ML-DFT (r2SCAN) gives WPtPd<sub>2</sub> [P4mm] an interband ε2 (3 eV) of 20.

ML-DFT (r2SCAN) predicts that Th<sub>2</sub>Ge<sub>2</sub>SiTe [Amm2] has an interband ε2 (3 eV) of 16.

ML-DFT (r2SCAN) gives Ti<sub>4</sub>Mg<sub>2</sub>AlB<sub>5</sub> [I-4m2] an interband ε2 (3 eV) of 13.

ML-DFT (r2SCAN) gives Sc3NiAl3Ge2 [P-62m] an interband ε2 (3 eV) of 18.

ML-DFT (r2SCAN) predicts that La6Ag5 [Immm] has an interband ε2 (3 eV) of 7.3.

ML-DFT (r2SCAN) gives Nb3MnGa2C2 [P3m1] an interband ε2 (3 eV) of 18.

ML-DFT (r2SCAN) predicts that RbCaPt<sub>2</sub> [P-6m2] has an interband ε2 (3 eV) of 7.4.

ML-r²SCAN+rVV10 predicts that In<sub>2</sub>HfGeTe<sub>6</sub> [P-62m] has an interband ε2 (3 eV) of 13.

ML-DFT (r2SCAN) gives Y<sub>2</sub>Zr<sub>3</sub>Sc<sub>4</sub>P<sub>7</sub> [Cmcm] an interband ε2 (3 eV) of 11.

ML-r²SCAN+rVV10 gives AgAu<sub>2</sub>SiS<sub>4</sub> [I-42m] an interband ε2 (3 eV) of 1.8.

ML-DFT (r2SCAN) gives Co<sub>3</sub>Re [P-6m2] an interband ε2 (3 eV) of 21.

ML-DFT (r2SCAN) predicts that Ni<sub>3</sub>Ag [Pc] has an interband ε2 (3 eV) of 9.

ML-DFT (r2SCAN) predicts that SiSn<sub>4</sub> [Ccce] has an interband ε2 (3 eV) of 17.

ML-DFT (r2SCAN) predicts that La3GePd2In3 [P-62m] has an interband ε2 (3 eV) of 13.

ML-DFT (r2SCAN) predicts that HfNb<sub>5</sub>Pd<sub>6</sub> [Immm] has an interband ε2 (3 eV) of 13.

ML-DFT (r2SCAN) gives Y<sub>3</sub>Ga<sub>9</sub>SiNi<sub>7</sub> [R-3m] an interband ε2 (3 eV) of 12.

ML-DFT (r2SCAN) gives Zn6CuBi2 [Cmmm] an interband ε2 (3 eV) of 14.

ML-DFT (r2SCAN) gives Mo<sub>2</sub>Ir<sub>3</sub>Pt<sub>4</sub> [C2/m] an interband ε2 (3 eV) of 26.

ML-DFT (r2SCAN) predicts that HoBe [I-42m] has an interband ε2 (3 eV) of 10.

ML-DFT (r2SCAN) gives YAg<sub>6</sub>Al<sub>6</sub> [P-62m] an interband ε2 (3 eV) of 16.

ML-DFT (r2SCAN) gives Rh5Ca [C2/m] an interband ε2 (3 eV) of 13.

ML-DFT (r2SCAN) gives Os<sub>4</sub>C<sub>2</sub>SbSe [P-6m2] an interband ε2 (3 eV) of 18.

ML-DFT (r2SCAN) predicts that RhPd<sub>7</sub>Cu<sub>4</sub> [P-1] has an interband ε2 (3 eV) of 11.

ML-DFT (r2SCAN) gives Hf<sub>2</sub>Pd<sub>3</sub>La [P4mm] an interband ε2 (3 eV) of 10.

ML-DFT (r2SCAN) predicts that Nb<sub>3</sub>Zn<sub>3</sub>Pt<sub>2</sub>Rh<sub>4</sub> [P-43m] has an interband ε2 (3 eV) of 26.

ML-DFT (r2SCAN) predicts that Mg<sub>3</sub>Ir<sub>4</sub>Al [Im-3m] has an interband ε2 (3 eV) of 10.

ML-DFT (r2SCAN) predicts that ZrTa<sub>5</sub>Ge<sub>4</sub> [P4/mmm] has an interband ε2 (3 eV) of 16.

ML-DFT (r2SCAN) predicts that YSrTe [P3m1] has an interband ε2 (3 eV) of 4.9.

ML-DFT (r2SCAN) gives Ba<sub>6</sub>AgGa<sub>2</sub> [Immm] an interband ε2 (3 eV) of 5.6.

ML-DFT (r2SCAN) gives BaCa<sub>3</sub>Mg<sub>4</sub> [Pbcm] an interband ε2 (3 eV) of 4.9.

ML-DFT (r2SCAN) predicts that Y2Pt3In4Ge [P-4m2] has an interband ε2 (3 eV) of 11.

ML-DFT (r2SCAN) gives SrCa<sub>2</sub>Ag<sub>3</sub> [Cmcm] an interband ε2 (3 eV) of 3.0.